Predictions of a model fitted to DFT for real and hypothetical materials (not simulated directly):

With ML-r2SCAN, we obtain for Sc$_9$Co$_7$Si$_{12}$Ir$_{14}$ (C2/m) a Debye-averaged speed of sound of 3.4 km s⁻¹.

Calculations on La$_3$IrRu (Fm$\bar{3}$m) with ML-r2SCAN yield a Poisson ratio (ν) of 0.37.